A fitted model's guesses for real and hypothetical materials (not first-principles results):

Sn<sub>3</sub>MgCu<sub>5</sub>(10-10) surface (space group P6<sub>3</sub>/mcm); ML-RPBE; adsorption energy of H by RPBE -0.07 eV
MoNb<sub>3</sub>V<sub>4</sub>(110) surface (space group P4/mmm); ML-RPBE; adsorption energy of H by RPBE -0.86 eV
Mg2MnSc3S8 (space group C2/m), (40-1) surface; an ML model of the study of adsorption in HSE06 (starting from r2SCAN+rVV10's structures); adsorption energy of S by HSE06 0.21 eV
Al<sub>2</sub>BaO<sub>4</sub>(010) surface (space group P2<sub>1</sub>2<sub>1</sub>2<sub>1</sub>); an ML model of the study of adsorption in HSE06+D4 (starting from r2SCAN's structures); adsorption energy of F by HSE06+D4 -0.93 eV
PaHfY<sub>4</sub>Cs<sub>4</sub>S<sub>6</sub>O<sub>6</sub>(13-2) surface (space group C2/m); an ML model of the study of adsorption in HSE06 (starting from r2SCAN+rVV10's structures); adsorption energy of CO by HSE06 -0.81 eV
La3As2O (space group Pnma), (011) surface; ML-RPBE; adsorption energy of N by RPBE -1.35 eV
Ni<sub>2</sub>LuC<sub>3</sub>(001) surface (space group Immm); an ML model of the study of adsorption in HSE06 (starting from r2SCAN's structures); adsorption energy of H by HSE06 -0.52 eV
VTi<sub>3</sub>HfY<sub>3</sub>N<sub>8</sub>(11-20) surface (space group P3m1); ML-RPBE; adsorption energy of H by RPBE -0.73 eV